Properties predicted by machine learning for possibly hypothetical materials:

| formula | space group | theory | Tr(κ_L)/3 of the isotopically pure material at 300 K (BTE, r2SCAN functional) [W/(m K)] |
|---|---|---|---|
| Na2CuHgScTe4 | C2/m | ML-DFT (r2SCAN) | 0.54 |
| YBiAl2O6 | Pmc21 | ML-DFT (r2SCAN) | 4.8 |